Estimates, from a fitted model

For each compound: ML-estimated volume per atom V₀ [Å³]; ML-estimated enthalpy of formation [eV/atom]; ML-estimated thermal conductivity [W m⁻¹ K⁻¹]; ML-estimated Debye temperature θ_D [kelvin]; ML-estimated bulk modulus K [GPa]
K2Sn(CuSe2)2: 25.7 -0.75 0.85 192 27.1
cesium tetrachloroaurate (CsAuCl4) (Pnma): 31.1 -1.1 0.68 111 12.0
Na2Ta2O3F6: 13.90 -3.2 1.57 277 49.0
K3Ta3H5N: 16.60 -0.37 1.89 228 38.7
C4EuO7Yb: 13.51 -2.0 3.22 317 56
P21/c K2Ga2N3: 15.76 -0.44 5.00 404 78
CsPrMnSe3: 32.0 -1.6 0.86 167 25.9
K2Be3Se4: 22.5 -1.1 2.20 259 32.1